# A fitted model's guesses for possibly hypothetical materials (not first-principles results)

crystal, symmetry, system, method, remark, result
Mg5Pt6Ge, Cmmm, -, ML-r²SCAN, -, minimum unscreened plasma energy over polarizations 4.87 eV
Zr3SiO8, I-42m, "N on O's site, in the growth that favours it most", ML-r2SCAN with HSE06 band edges, further charges may be stable, energy of formation for net charge -1 with the electron chemical potential at the VBM 4.24 eV
Bi(BF4)3, P63/m, "hydrogen at an interstitial site, growth conditions most conducive to defect formation", ML-r2SCAN with HSE06 band edges, further charges may be stable, energy of formation for net charge 0 with the electron chemical potential at the VBM 2.47 eV
Ba3Er2O5Te, P4/mmm, -, ML-r²SCAN, -, in-plane (ab) hole effective mass 0.55 m_e
AgSbMoO6, Imma, -, ML-r2SCANh, -, magnetic moment per atom 0.000 μB per atom
Hf2TiO2, C2/m, -, ML-r²SCAN, -, electronic density of states at the Fermi level N(E_F) 0.242 per eV per atom
Tl3Br2Cl, Immm, -, ML-r2SCAN+rVV10, -, F_vib(1000 K) -646 meV per atom
Cmcm TiSi2(010) on P-4m2 Ga2AsP(112) [zincblende (110)], -, -, ML-r2SCAN+rVV10, -, closest atomic contact across the interface 2.43 Å